# Neural-network predictions for real and hypothetical materials

Compound  Method  Remark  Young's modulus [GPa]
amorphous Sb40In34Mg26 oxide  ML-r2SCAN+rVV10  a learned potential made the glass  110
non-crystalline Al0.63Si0.28B0.09O0.925N0.477  ML-r2SCAN+rVV10  a learned potential made the glass  162
non-crystalline (SiO2)0.8(CaO)0.2  ML-r2SCAN+rVV10  a learned potential made the glass  65
non-crystalline (SnO2)0.844(Ga2O3)0.156  ML-r2SCAN+rVV10  a learned potential made the glass  131
non-crystalline (SnO2)0.883(Sc2O3)0.117  ML-r2SCAN+rVV10  a learned potential made the glass  131
amorphous Fe78Si13B9  ML-r²SCAN  a learned potential made the glass; the modulus is about 15% above a fully relaxed glass's  159
amorphous Si54B38Mg8 oxynitride with 59% N  ML-r2SCAN+rVV10  a learned potential made the glass  138
amorphous Mg49Si9Se42  ML-r2SCAN+rVV10  a learned potential made the glass  51
non-crystalline Ge8Si8S84 (at.%)  ML-r2SCAN+rVV10  a learned potential made the glass  11
non-crystalline Mo22Si68O5H5 (at.%, 2.369 g/cc)  ML-r2SCAN+rVV10  a learned potential made the glass  137
amorphous Sn51In42B7 oxide  ML-r2SCAN+rVV10  a learned potential made the glass  116
a-Fe67Ti18Hf15 (at.%)  ML-r²SCAN  a learned potential made the glass; the modulus is about 15% above a fully relaxed glass's  119